Estimates, from a fitted model

For each compound: ML-estimated volume per atom [Å³]; ML-estimated total thermal conductivity [W/m·K]; ML-estimated formation enthalpy [eV/atom]
SrH9IO5 = 11.85 1.3 -1.30
Ag2I4O11 = 15.45 0.78 -0.34
Ba2Y(AlO3)2Br = 17.42 1.8 -3.39
AlVLi4O6 (Pbca) = 10.26 3.6 -2.65
CaReH4BrO6 = 13.20 1.3 -1.59
ordered Cs0.75Li0.25PSe2 = 30.7 0.71 -0.70
NiSbTe = 20.9 25 -0.28
GaSBr7 = 33.4 0.8 -0.50
CuH5C2S = 10.42 2.0 -0.05
YAgTe3O8 = 15.74 1.1 -1.62
FeSn3O8Se7N5 = 19.66 1.7 -0.54
Te5H4OF = 19.52 0.9 -0.40
SrCsFe4As4 = 21.1 2.3 -0.49
Gd2OCl = 19.92 2.7 -2.60
MgRhAs = 16.17 9 -0.64
KTaTlSe3 = 28.4 0.58 -0.94